Approximate values from a learned model (not simulated directly)

With ML-r2SCAN, we obtain for RbZn₄As₃ (P4/mmm) a hole mass (in the ab plane) of 0.44 m_e. Calculations on Nb₃Ru₄Ge (R3̄m) with ML-r2SCAN yield a mean interband ε2 from 800 to 2500 nm of 36.9. With ML-r2SCAN, we obtain for Nb₂NiZn (P4/mmm) a Young's modulus of 133 GPa. With ML-r2SCAN, we obtain for NaCdAlF₆ (P3̄1c) a hole mass (in the ab plane) of 17.1 m_e. With ML-r2SCAN, we obtain for BaW₂O₄(PO₄)₂ (P2₁/c) a volume of 13.8 Å³/atom. With ML-r2SCAN, we obtain for Fe₂Ni₉Co (P4/mmm) a magnetisation of 1.314 T. Calculations on K10GdYO8 (P21) with ML-r2SCAN yield a vibrational free energy (200 K) of 15.2 meV/atom. Calculations on SbCu₄As₂ (R3̄m) with ML-r2SCAN yield an interband ε2 (0.5 eV) of 51. Calculations on SrBa₂Ga₆ (Immm) with ML-r2SCAN yield a reflectance (633 nm) of 46.8 %. With ML-r2SCAN+U, we obtain for TiCoO₄ (I4₁md) a predicted least direct gap of 0.61 eV. With ML-r2SCAN, we obtain for Si₃PdPt₂ (P4/mmm) a mean interband ε2 from 800 to 2500 nm of 20.9. With ML-r2SCAN, we obtain for La₄MgSn₆Mo₃Ru (F4̄3m) an absorption of a small sphere in water (400 to 700 nm) of 12.5 μm²/μm³. Calculations on La₁₄ThGa₄₉Pt₁₀ (P4mm) with ML-r2SCAN yield an elastic constant (C66) of 53.0 GPa. With ML-r2SCAN+U, we obtain for FeV(PS₄)₂F₂ (P1̄) (at 300 kelvin) a lattice thermal conductivity in 100 nm grains of 1.86 W/(m K). With ML-r2SCAN+rVV10, we obtain for C₁₆H₁₂ScO₅ (P2/c) an electron mass (along c) of 4.8 m_e. With ML-r2SCAN+rVV10 and r2SCAN, we obtain for La₂OS₂ (P3̄m1) an electron polaron binding of 99 meV.